Approximate values from a learned model for real and hypothetical materials.

| Compound | Symmetry | Functional | Plasma frequency ωp [eV] |
|---|---|---|---|
| tetragonal As3Ca2HfRh4 | #115 | ML-r2SCAN | 2.55 |